Estimates only: a machine-learned model predicted what each named method would give, and no value below is a calculation or measurement. Some random noise has been added.

The work of separation for the Pt(111)/rhenium trioxide-type ReO3(110) junction incorporating O at 0.42 monolayer coverage (remark: this method has passed no lab check, and failed one on pairs that react), according to ML-estimated r2SCAN+rVV10, is about 0.30 J/m².
ML-estimated r2SCAN+rVV10 | a layer of Sn(100) on a substrate of MnP-type PtSi(111) with Si impurities at 4.5e14 cm⁻² sandwiched between them (remark: this method has passed no lab check, and failed one on pairs that react) | relaxed separation energy per unit area | 1.48 J/m2
Based on ML-estimated r2SCAN+rVV10, the relaxed interfacial work of separation for the NiAl(110)/fluorite-type ThO2(111) interface after the addition of Si at 7.4 atoms per nm² (remark: this method failed a lab check: a work of adhesion's change between two substrates) is estimated at about 1.22 J/m2.
If you need the relaxed work of separation (cost per unit area of detaching the film, with the impurity on the more favourable face) for the Ir(001)/Ta3N5(011) (pseudobrookite structure) boundary decorated with 8.0e14 atoms/cm² of C (remark: not checked against measurements), ML-estimated r2SCAN gives about 1.4 J/m².
Question: For the Sb(0001)/LaPO4(010) (monazite structure) interface with S at 5.4 atoms per nm² (remark: this method failed a lab check: a work of adhesion's change between two substrates), what is the work of separation in ML-estimated r2SCAN+rVV10? Answer: 0.1 J/m².
For Cu(111) on rock salt-type TiN(110) with C at 11.1 atoms per nm² trapped beneath the film (remark: this method has passed no lab check, and failed one on pairs that react), we find the ML-estimated r2SCAN+rVV10 work of adhesion (energy per area to part the interface into relaxed surfaces, leaving the impurity where the energy is lower) to be 2.5 J/m2.
